Calculated results with some random noise added

At the approximate HSE06 level, the F_C-Sc_Si associate in 4H-silicon carbide (space group P6₃mc) shows an E_bind for F_C²⁺ + Sc_Si¹⁻ → (F_C-Sc_Si)¹⁺ (energy released on pairing) of 2.5 eV. According to approximate HSE06, the C_N-v_N associate in c-boron nitride (remark: C_N–v_N can rearrange into a lower defect; v_N can rearrange into a lower defect) has an E_bind for C_N⁰ + v_N²⁺ → (C_N-v_N)²⁺ (energy released on pairing) of 2.12 eV. At the approximate HSE06 level, the Y_Zr-v_O associate in ordered Hf₀.₅Zr₀.₅O₂ (space group Pc) (modeled as an ordered alloy) shows an E_bind for Y_Zr¹⁻ + v_O⁰ → (Y_Zr-v_O)¹⁻ (energy released on pairing) of -0.05 eV. At the approximate HSE06 level, Mg on Sc's site next to N on O's site in cubic Sc2O3 (space group Ia-3) shows a transition level ε(1+/2+) measured from the VBM of 2.69 eV. According to approximate r2SCAN, diffusion of the Ru_Ta-v_Ta complex in bcc tantalum has an energy barrier for three-dimensional migration of 2.2 eV. According to approximate HSE06, Ba on Hf's site next to Sn on Hf's site in monoclinic HfO2 (space group P21/c) (remark: the host may rearrange around Ba_Hf–Sn_Hf(0); the host may rearrange around Ba_Hf(0)) has an E_bind for neutral pair from neutral constituents (energy released on pairing) of 0.87 eV. At the approximate HSE06 level, the Ga_Zr-Ta_Zr associate in monoclinic zirconium dioxide shows an E_bind for Ga_Zr⁰ + Ta_Zr¹⁺ → (Ga_Zr-Ta_Zr)¹⁺ (energy released on pairing) of -0.26 eV. According to approximate HSE06, Li on Ga's site next to Ti on Ga's site in beta-Ga2O3 (space group C2/m) has an E_bind for Li_Ga¹⁻ + Ti_Ga¹⁺ → (Li_Ga-Ti_Ga)⁰ (energy released on pairing) of 0.89 eV. At the approximate HSE06 level, the Hᵢ-Hᵢ associate in sphalerite zinc selenide shows a transition level ε(0/2+) measured from the VBM of -0.45 eV. According to approximate HSE06, Mg on Ga's site next to a vacancy of Ga in wurtzite GaN (space group P63mc) (remark: Mg_Ga–v_Ga(+2) can rearrange into a lower defect; the host may rearrange around Mg_Ga–v_Ga(+2); Mg_Ga–v_Ga can rearrange into a lower defect) has an E_bind for Mg_Ga⁰ + v_Ga¹⁺ + h⁺ → (Mg_Ga-v_Ga)²⁺ (energy released on pairing) of 1.67 eV. At the approximate r2SCAN level, Laᵢ diffusion in garnet YAG (3+ charge state) (remark: r2SCAN's barrier changed by -0.34 eV from the smaller supercell to the larger, so it may not be converged in the cell's size; In r2SCAN a form with the displaced host atom further from the guest, or the host further rearranged, lies up to 0.4 eV below the lowest compact form) shows an energy barrier for three-dimensional migration of 2.16 eV. According to approximate HSE06, the Ge_Al-v_Al associate in wurtzite aluminum nitride (space group P6₃mc) has a transition level ε(1+/2+) measured from the VBM of 0.03 eV. At the approximate HSE06 level, Na on Ca's site next to O on F's site in CaF2 (space group Fm-3m) shows a transition level ε(2−/1−) measured from the VBM of 5.12 eV. At the approximate HSE06 level, the Mg_Si-P_Si associate in low quartz (silica) shows an E_bind for Mg_Si²⁻ + P_Si¹⁺ → (Mg_Si-P_Si)¹⁻ (energy released on pairing) of 2.93 eV. According to approximate HSE06, the S_Si-Se_Si associate in diamond cubic silicon has an E_bind for S_Si¹⁺ + Se_Si¹⁺ → (S_Si-Se_Si)²⁺ (energy released on pairing) of 1.82 eV. According to approximate HSE06, C on P's site next to Zn on In's site in zinc-blende InP (space group F-43m) (remark: C_P–Zn_In(+2) can rearrange into a lower defect; the host may rearrange around C_P–Zn_In(+2)) has a transition level ε(1−/2+) measured from the VBM of 0.45 eV.